Estimated by a model fitted to DFT

formula	space group	case	functional	remark	result
zinc-blende gallium antimonide	F-43m, cubic	F–F complex (Fᵢ–Fᵢ)	ML-estimated hybrid DFT (HSE06)	shallow levels aren't counted	E(0/2−) - E_VBM 0.45 eV
4H-silicon carbide	-	defect pair of F at the C position and an interstitial vanadium atom	ML-predicted hybrid DFT (HSE06)	shallow levels aren't counted	E(4+/3+) - E_VBM 0.16 eV
wurtzite GaN	P63mc	interstitial Li next to interstitial Mn	estimated hybrid DFT (HSE06)	shallow levels aren't counted	E(3+/2+) - E_VBM 1.08 eV
diamond cubic silicon	Fd-3m, cubic	Cl–Mn complex (Clᵢ–Mnᵢ)	ML-estimated hybrid DFT (HSE06)	shallow levels aren't counted	E(+/0) - E_VBM 0.75 eV
α-aluminum oxide	-	N–Ni complex (Nᵢ–Niᵢ)	surrogate hybrid DFT (HSE06)	shallow levels aren't counted	E(2+/+) - E_VBM 2.3 eV
bixbyite indium(III) oxide	Ia-3, cubic	Be–Hf complex (Be_In–Hf_In)	estimated hybrid DFT (HSE06)	shallow levels aren't counted	E(+/0) - E_VBM 0.82 eV
zinc-blende SiGe	-	Co–N complex (Coᵢ–Nᵢ), atomically ordered alloy	estimated hybrid DFT (HSE06)	shallow levels aren't counted	E(+/0) - E_VBM 0.06 eV
m-hafnia	-	Zr–Fe complex (Zr_Hf–Feᵢ)	ML-predicted hybrid DFT (HSE06)	shallow levels aren't counted	E(2+/+) - E_VBM 2.35 eV
zinc-blende ZnSe	F-43m	Si on Se's site next to a vacancy of Zn	ML-predicted hybrid DFT (HSE06)	shallow levels aren't counted	E(0/2−) - E_VBM 1.34 eV
wurtzite BeO	P63mc	Sc on Be's site next to interstitial C	estimated hybrid DFT (HSE06)	shallow levels aren't counted	E(2+/+) - E_VBM 3.06 eV
monoclinic zirconium dioxide	P2₁/c, monoclinic	Ga–Mn complex (Ga_Zr–Mnᵢ)	surrogate hybrid DFT (HSE06)	shallow levels aren't counted	E(0/−) - E_VBM 3.9 eV
zinc-blende CdTe	F-43m	C on Te's site next to Ta on Cd's site	estimated hybrid DFT (HSE06)	shallow levels aren't counted	E(+/−) - E_VBM 0.24 eV